Rough figures, taken from calculations and perturbed at random

approximate HSE06 predicts that Al replacing a Hf atom next to a Sc atom occupying a Hf site in monoclinic HfO2 (space group P21/c) (remark: the host may rearrange around Al_Hf–Sc_Hf(0)) has a binding energy for all-neutral constituents of 1.74 eV.